Approximate values from a learned model for materials that may not exist.

Compound & Symmetry & System & Method & Remark & Result \\
\hline
cubic cobalt metal & Pm$\bar{3}$n & dilute Cd solute & ML-r2SCAN meta-GGA & - & heat of solution with respect to the pure elemental solute 1.4 eV \\
non-crystalline Al$_{0.38}$Pb$_{0.36}$Ti$_{0.21}$Bi$_{0.05}$O$_{1.425}$ & - & - & ML-r²SCAN+rVV10 & a learned potential made the glass & Young's modulus of elasticity 59 GPa \\
Y2ZnF8 & C2 & - & ML-r2SCAN meta-GGA & without LO-TO splitting & highest optical phonon frequency at Γ 526 cm-1 \\
monoclinic La$_{6}$Sb$_{2}$PS & P2$_{1}$/c & - & ML-r²SCAN+rVV10 & - & formation energy per atom -1.5 eV atom⁻¹ \\
hexagonal ErPdSi(10$\bar{1}$0) surface & P$\bar{6}$2m & - & ML-r2SCAN meta-GGA & - & WF 3.3 eV \\
rhombohedral La$_{2}$Rh$_{7}$ & R$\bar{3}$m & neutral Rh vacancy, Rh-rich chemical potentials & ML-r2SCAN meta-GGA & - & E$_{f}$ 0.9 eV \\
tetragonal SrAuIn$_{6}$ & P4/mmm & - & ML-r2SCAN meta-GGA & - & formation energy per atom -0.3 eV atom⁻¹ \\
cubic ScW$_{3}$ & Fm$\bar{3}$m & W vacancy ($\mathrm{V_{W}}$) diffusion, path: the easiest & ML-r²SCAN on a learned potential's paths & - & migration energy ΔE$_{m}$ 2.1 eV \\
Ir$_{2}$Si(010)/RbO(011) Schottky contact & - & - & ML-r²SCAN+rVV10 with HSE06 band edges & this method failed a lab check & n-type Schottky barrier 2.6 eV \\
In0.0625Ga0.9375As0.625P0.375/In0.25Al0.4375Ga0.3125As on GaAs(110) & - & - & ML-HSE06 with spin–orbit coupling & this method failed a lab check & valence band offset (In$_{0.0625}$Ga$_{0.9375}$As$_{0.625}$P$_{0.375}$ relative to In$_{0.25}$Al$_{0.4375}$Ga$_{0.3125}$As) 0.0 eV \\
tetragonal CaZnPF & P4/nmm & Li dopant on a Ca site & ML-HSE06 hybrid DFT & further charges may be stable & (0/-) thermodynamic transition level above the valence band edge 0.0 eV \\
V$_{2}$AlC(0001) deposited on CdTe(110) & - & - & ML-r²SCAN+rVV10 & this method failed a lab check & work of interfacial separation 2.2 J/m² \\